{"formula": "Bi₁₁Te₄S₆", "sg": "P6̄2m", "xc": "ML-r²SCAN", "reflectivity at 633 nm [%]": 50}